Rough figures, taken from calculations and perturbed at random

compound; space group; system; functional; remark; pair binding energy for (Sn_Hf-N_i)[3−] from Sn_Hf[0] + N_i[3−] (positive = bound) [eV]
monoclinic hafnium oxide; P21/c; interstitial N atom adjacent to a Sn-for-Hf substitution; approximate HSE06; "N_i(-3) can rearrange into a lower defect; the host may rearrange around N_i(-3); N_i can rearrange into a lower defect"; 0.31